Output of a DFT surrogate for materials that may not exist:

1L-ZrS₃ in contact with Ag (110); ML-r²SCAN+rVV10 with HSE06 band edges (remark: this method failed a lab check); n-type Schottky barrier: 0.05 eV